Estimates for ideal, clean interfaces

When the tetragonal zirconia-type ZrO₂ (001)–Al (001) interface is calculated with estimated r2SCAN+rVV10 (remark: this method failed a lab check: a work of adhesion's change between two substrates), the work of separation is 1.24 J/m².
When orthorhombic Ru₄Si₃ (001) on top of orthorhombic KO (110) is calculated with estimated r2SCAN+rVV10 (remark: this method failed a lab check: work of separation), the work of separation is 2.09 J/m².
When P-3m1 Sc2C(0001) on Pnma PtSi(011) is calculated with estimated r2SCAN+rVV10, the work of separation is 3.6 J/m².
When δ-UO₃ (100) on top of cubic C (100) is calculated with estimated r2SCAN+rVV10, the work of separation is 2.64 J/m².
We ran estimated r2SCAN+rVV10 on P-3m1 Ta2C(0001) on Pc Ag2ZnSiS4(010) (remark: this method failed a lab check: work of separation) and found that its work of separation is 2.27 J/m².
When Pm-3m ThRh3(100) on Pmmn Cu3Al(001) is calculated with estimated r2SCAN+rVV10, the work of separation is 4.09 J/m².
When cubic LaRu₂ (110) on top of cubic Cu₃NbS₄ (110) is calculated with estimated r2SCAN+rVV10 (remark: this method failed a lab check: work of separation), the work of separation is 2.66 J/m².
We ran estimated r2SCAN+rVV10 on orthorhombic ZrSi (111) on top of orthorhombic VB (111) and found that its work of separation is 3.73 J/m².
We ran estimated r2SCAN+rVV10 on cubic RuAl (110) on top of cubic YPd₃ (110) and found that its work of separation is 3.87 J/m².
We ran estimated r2SCAN+rVV10 on hexagonal WN (0001) on top of hexagonal Pd₂Si (0001) and found that its work of separation is 4.39 J/m².
When Pm-3m NdZn(110) on Cmce P(010) is calculated with estimated r2SCAN+rVV10 (remark: this method failed a lab check: work of separation), the work of separation is 1.73 J/m².
When P-6m2 WC(10-10) on Fd-3m LaRh2(111) is calculated with estimated r2SCAN+rVV10, the work of separation is 3.75 J/m².